Surrogate-model predictions

Q: What does ML-hybrid DFT (HSE06) give for a Cu–Al defect pair (Cu_Ga–Al_Ga) in monoclinic Ga2O3 (remark: shallow levels aren't counted)?
A: The charge-state transition level (0/1+) under the CBM is 3.59 eV.

Task: estimate the estimated DFT (r2SCAN) result for Ti_i migration in 3C-SiC (singly positive).
Answer: migration barrier 2.64 eV

Q: What does ML-hybrid DFT (HSE06) give for an O–W defect pair (O_i–W_B) in zinc-blende BAs?
A: The Eb for (W_B-O_i)³⁺ from W_B³⁺ + O_i⁰ (isolated defects minus complex) is 0.22 eV.

Task: estimate the surrogate hybrid DFT (HSE06) result for La on Si's site next to S on O's site in ZrSiO4 (I41/amd) (remark: shallow levels aren't counted).
Answer: charge-state transition level (3+/4+) referenced to the VBM 0.38 eV

Q: What does ML-estimated hybrid DFT (HSE06) give for a Ge–Zn defect pair (Ge_i–Zn_Ge) in Ge-I?
A: The Eb for (Zn_Ge-Ge_i)⁰ from Zn_Ge²⁻ + Ge_i²⁺ (isolated defects minus complex) is 1.9 eV.

Q: What does estimated hybrid DFT (HSE06) give for C on O's site next to Na on Cu's site in Cu2O (Pn-3m)?
A: The Eb for (C_O-Na_Cu)²⁻ from C_O²⁻ + Na_Cu⁰ (isolated defects minus complex) is -0.4 eV.

Q: What does estimated hybrid DFT (HSE06) give for a P–Ca defect pair (P_Hf–Ca_Hf) in monoclinic HfO2?
A: The Eb for (Ca_Hf-P_Hf)³⁻ from Ca_Hf²⁻ + P_Hf¹⁻ (isolated defects minus complex) is 0.1 eV.

Task: estimate the ML-predicted hybrid DFT (HSE06) result for a Ga–Ga defect pair (Ga_O–Ga_Ge) in alpha-quartz GeO2.
Answer: Eb for (Ga_Ge-Ga_O)¹⁻ from Ga_Ge¹⁻ + Ga_O⁰ (isolated defects minus complex) 0.74 eV

Q: What does ML-estimated hybrid DFT (HSE06) give for a Sn–Mn defect pair (Sn_i–Mn_Sn) in alpha-SnO (P4/nmm)?
A: The Eb for (Mn_Sn-Sn_i)¹⁺ from Mn_Sn¹⁻ + Sn_i²⁺ (isolated defects minus complex) is 1.34 eV.

Q: What does estimated hybrid DFT (HSE06) give for S on O's site next to Ti on In's site in bixbyite In2O3 (Ia-3)?
A: The Eb for (S_O-Ti_In)⁷⁺ from S_O⁶⁺ + Ti_In¹⁺ (isolated defects minus complex) is -0.92 eV.

Task: estimate the ML-predicted hybrid DFT (HSE06) result for a K–Ti defect pair (K_i–Ti_Al) in wurtzite AlN.
Answer: Eb for neutral defects (isolated defects minus complex) 1.81 eV

Q: What does surrogate hybrid DFT (HSE06) give for a Li–I defect pair (Li_Ga–I_N) in wurtzite GaN?
A: The Eb for neutral defects (isolated defects minus complex) is 7.27 eV.

Task: estimate the surrogate DFT (r2SCAN) result for Sb_i migration in rhombohedral LiTaO3 (singly negative).
Answer: migration barrier 0.85 eV

Q: What does ML-DFT (r2SCAN) give for vacancy-mediated Sn diffusion on the Si sublattice in C54 TiSi2?
A: The migration barrier is 1.13 eV.

Task: estimate the estimated hybrid DFT (HSE06) result for a F–C defect pair (F_O–C_Zr) in m-ZrO2.
Answer: Eb for (C_Zr-F_O)¹⁻ from C_Zr²⁻ + F_O¹⁺ (isolated defects minus complex) 0.96 eV

Task: estimate the ML-estimated hybrid DFT (HSE06) result for a Cr–F defect pair (Cr_i–F_O) in wurtzite ZnO (remark: shallow levels aren't counted).
Answer: charge-state transition level (1+/2+) referenced to the VBM 1.74 eV

Task: estimate the ML-estimated hybrid DFT (HSE06) result for a Cu–Be defect pair (Cu_Zr–Be_Zr) in monoclinic HfZrO4 (hafnium zirconium oxide) (Pc) (compositionally ordered alloy) (remark: shallow levels aren't counted).
Answer: charge-state transition level (0/1+) referenced to the VBM 0.69 eV

Q: What does ML-predicted hybrid DFT (HSE06) give for a Fe–As defect pair (Fe_i–As_O) in α-Al2O3 (R-3c) (remark: shallow levels aren't counted)?
A: The charge-state transition level (2+/3+) referenced to the VBM is 1.87 eV.

Task: estimate the ML-hybrid DFT (HSE06) result for Li migration by the vacancy mechanism in GaAs (F-43m) (zinc-blende, on Ga's site, paired with a vacancy of Ga, charge -5).
Answer: migration barrier 1.78 eV

Task: estimate the ML-hybrid DFT (HSE06) result for As on In's site next to Si on In's site in zinc-blende InP (F-43m).
Answer: Eb for neutral defects (isolated defects minus complex) 0.19 eV

Q: What does surrogate hybrid DFT (HSE06) give for a H–Zn defect pair (H_i–Zn_C) in diamond (C)?
A: The Eb for (Zn_C-H_i)¹⁺ from Zn_C⁰ + H_i¹⁺ (isolated defects minus complex) is 2.48 eV.

Task: estimate the estimated hybrid DFT (HSE06) result for a Si–O defect pair (Si_Sb–O_Sb) in zinc-blende GaSb.
Answer: Eb for Fermi energy at the valence band edge (isolated defects minus complex) 0.23 eV

Q: What does surrogate hybrid DFT (HSE06) give for an Y–Se defect pair (Y_B–Se_N) in h-BN?
A: The Eb for Fermi energy at the conduction band edge (isolated defects minus complex) is 1.7 eV.

Q: What does surrogate hybrid DFT (HSE06) give for a F–As defect pair (F_O–As_Be) in wurtzite BeO (P6_3mc) (remark: shallow levels aren't counted)?
A: The charge-state transition level (4-/2-) referenced to the VBM is 8.88 eV.